Within ML-r²SCAN with HSE06 band edges, interstitial Cu in InN in F-43m (remark: further charges may be stable) is found to have a transition level above valence band (+1/0) of 0.5 eV.
Within ML-DD-RSH-CAM, an oxygen self-interstitial in In₂Si₂O₇ in No. 2 (remark: further charges may be stable) is found to have a transition level above valence band (+1/0) of 2.5 eV.
Within ML-r²SCAN with HSE06 band edges, aluminum at the germanium position in high-temperature BaGeO₃ (remark: further charges may be stable) is found to have a transition level above valence band (+1/0) of 1.1 eV.
Hydrogen at an interstitial site in LiNbO₃ in No. 161 was studied in ML-r²SCAN with HSE06 band edges (remark: further charges may be stable), where its transition level above valence band (+1/0) equals 4.4 eV.
Within ML-DD-RSH-CAM, P vacancy in MgGeAsP in I212121 (remark: further charges may be stable) is found to have a transition level above valence band (+1/0) of 0.7 eV.
Oxygen at the phosphorus position in ordered BeGeAs₀.₅P₁.₅ in No. 5 was studied in ML-HSE06 hybrid DFT (remark: further charges may be stable), where its transition level above valence band (+1/0) equals 0.3 eV.
Chlorine at the oxygen position in Ba₃MoO₆ in No. 148 was studied in ML-HSE06 hybrid DFT (remark: further charges may be stable), where its transition level above valence band (+1/0) equals 3.0 eV.
O on Ge's site in Ru2Ge3 in Pbcn was studied in ML-HSE06 hybrid DFT (remark: further charges may be stable), where its transition level above valence band (+1/0) equals 0.2 eV.
Within ML-HSE06 hybrid DFT, a sulfur monovacancy in ordered Ga₂CSe₀.₅S₀.₅ in No. 82 (remark: further charges may be stable) is found to have a transition level above valence band (+1/0) of 1.0 eV.
Within ML-r²SCAN with HSE06 band edges, antimony at the germanium position in Cu₂CdGeSe₂S₂ in No. 5 (remark: further charges may be stable) is found to have a transition level above valence band (+1/0) of 0.8 eV.
Cerium at the yttrium position in Y₄GeO₈ in No. 62 was studied in ML-r²SCAN with HSE06 band edges (remark: further charges may be stable), where its transition level above valence band (+1/0) equals 3.3 eV.
Germanium at the phosphorus position in Li₃HoP₂ in No. 164 was studied in ML-HSE06 hybrid DFT (remark: further charges may be stable; 4f levels left out), where its transition level above valence band (+1/0) equals 0.0 eV.
Within ML-DD-RSH-CAM, hydrogen at an interstitial site in LiGaCl₃ in No. 62 (remark: further charges may be stable) is found to have a transition level above valence band (+1/0) of 4.0 eV.
Hafnium at the aluminum position in Al₂O₃ in No. 12 was studied in ML-HSE06 hybrid DFT (remark: further charges may be stable), where its transition level above valence band (+1/0) equals 5.7 eV.
An oxygen self-interstitial in LaTiVO₆ in No. 33 was studied in ML-r²SCAN with HSE06 band edges (remark: further charges may be stable), where its transition level above valence band (+1/0) equals 1.4 eV.
P on C's site in B22C7 in P1 was studied in ML-HSE06 hybrid DFT (remark: further charges may be stable), where its transition level above valence band (+1/0) equals 2.2 eV.